Machine-learning estimates, not calculations

formula & theory & remark & work of separation per unit area [J m-2] \\
\hline
Fm-3m CoSi2(110) on F-43m CdTe(110) & ML-predicted r²SCAN+rVV10 & this method failed a lab check: work of separation & 1.1 \\
film of β-Zr$_2$N$_2$S(0001) on trigonal CaZn$_2$As$_2$(0001) & ML-predicted r²SCAN+rVV10 & - & 0.7 \\